{"formula": "SrCa3Gd6Po13", "sg": "#8", "xc": "ML-r2SCAN+rVV10", "average electron effective mass [m0]": 0.90}
{"formula": "crystalline Ti3MoC4 on amorphous ZrO2", "xc": "ML-r²SCAN", "remark": "a learned potential made the glass; this method failed a lab check", "metal gate effective work function [eV]": 4.20}